Estimates, from a fitted model

For each compound: ML-estimated mean atomic volume [Å³]; ML-estimated thermal expansion coefficient α [10⁻⁶/K]
Sc2Ba3F12, 14.76, 17.3
TiAs12Se15, 26.2, 21.7
CIOF, 21.7, 31.1
Ga0.9In0.1P, 20.8, 5.1
CuKF6, 13.66, 29.6
SnZn2TiK2O7, 13.82, 11.4
MnCuP4O8, 13.25, 11.3
NaBCl4 (Pnma), 24.5, 35.5
Al2Cl8Pb3, 28.8, 25.6
Nd6Si15Ti9V5, 17.30, 10.0
MgSrSbP2O9, 12.67, 8.8
DyBPt3, 15.33, 8.8
N2RbZr, 18.65, 12.0
potassium hexabromopalladate, 30.1, 41.2
BCaCdN, 15.52, 12.8
LiNd2RuS6, 19.67, 13.8
CsAu3H2Se5F2, 22.6, 26.9
KCaAlF6, 14.09, 16.9
Bi2SnO4, 15.64, 11.2
Ba3Ge4O26Ta6, 14.39, 4.8
MnLuSr2O6, 12.83, 10.1
AuLiO2, 11.10, 16.8
RhLa, 23.2, 10.6
LiBr0.14I0.86, 26.4, 56.0